Output of a DFT surrogate for possibly hypothetical materials

At the ML-r2SCAN+U+rVV10 level, BaLi<sub>10</sub>As<sub>4</sub>O<sub>16</sub> in P4<sub>1</sub> shows an estimated smallest valence-to-conduction band separation at the same k-point of 4.7 eV.
At the ML-r2SCAN meta-GGA level, Cu<sub>2</sub>InAlSe<sub>2</sub>O<sub>2</sub> in C2 shows an estimated smallest valence-to-conduction band separation at the same k-point of 0.5 eV.
According to ML-r2SCAN+U, MgLaAlO4 in Pnma has an estimated smallest valence-to-conduction band separation at the same k-point of 4.4 eV.
According to ML-r2SCAN+rVV10, H<sub>5</sub>C<sub>4</sub>S<sub>2</sub>OF<sub>3</sub> in P-1 has an estimated smallest valence-to-conduction band separation at the same k-point of 3.0 eV.